Surrogate-model predictions

Q: What does ML-predicted HSE06 give for the Mo-vacancy pair (Mo_Ga–v_Ga) in beta-gallium oxide (C2/m)?
A: The association energy for Fermi level in the middle of the gap (positive means attraction) is 2.94 eV.

Task: estimate the ML-predicted HSE06 result for Sn on C's site next to interstitial K in C (Fd-3m).
Answer: association energy for neutral pair from neutral constituents (positive means attraction) -0.07 eV

Task: estimate the ML-estimated HSE06 result for the Al-Ca pair (Al_Hf–Ca_Hf) in HfZrO₄ (HZO) (Pc) (alloy in an ordered configuration).
Answer: association energy for Al_Hf⁰ + Ca_Hf⁰ -> (Al_Hf-Ca_Hf)⁰ (positive means attraction) 1.23 eV

Task: estimate the ML-estimated HSE06 result for the F-vacancy pair (F_N–v_B) in hexagonal boron nitride (remark: shallow levels aren't counted).
Answer: (−1/−2) level relative to the valence band maximum 4.63 eV

Q: What does surrogate HSE06 give for the Re-C pair (Re_Al–Cᵢ) in wurtzite aluminum nitride (remark: shallow levels aren't counted)?
A: The (+3/+2) level relative to the valence band maximum is 0.67 eV.

Q: What does ML-predicted HSE06 give for the Ag-Cl pair (Ag_Al–Cl_O) in θ-alumina (C2/m)?
A: The association energy for Ag_Al⁰ + Cl_O⁺¹ -> (Ag_Al-Cl_O)⁺¹ (positive means attraction) is 1.09 eV.

Q: What does estimated HSE06 give for the F-Cl pair (F_O–Clᵢ) in bixbyite yttrium oxide?
A: The association energy for neutral pair from neutral constituents (positive means attraction) is 3.28 eV.

Task: estimate the ML-estimated HSE06 result for diffusion of the Sr_Ga-v_Ga complex in zinc-blende gallium antimonide (-2 charge state).
Answer: migration barrier 2.25 eV

Q: What does ML-predicted HSE06 give for the Sb-Li pair (Sb_Ge–Liᵢ) in diamond-cubic germanium (Fd3̄m)?
A: The association energy for Sb_Ge⁺¹ + Liᵢ⁺¹ + 2 e⁻ -> (Sb_Ge-Liᵢ)⁰ (positive means attraction) is -0.08 eV.

Task: estimate the ML-HSE06 result for Al on Hf's site next to Be on Hf's site in monoclinic HfO2 (P21/c) (remark: shallow levels aren't counted).
Answer: (−1/−3) level relative to the valence band maximum 1.99 eV

Task: estimate the ML-estimated HSE06 result for the Ca-F pair (Ca_Zn–F_Se) in zinc-blende ZnSe (F4̄3m) (remark: shallow levels aren't counted).
Answer: (+1/−1) level relative to the valence band maximum 2.22 eV

Task: estimate the surrogate HSE06 result for the Li-O pair (Liᵢ–Oᵢ) in 4H-silicon carbide.
Answer: association energy for Liᵢ⁺¹ + Oᵢ⁰ -> (Liᵢ-Oᵢ)⁺¹ (positive means attraction) 1.06 eV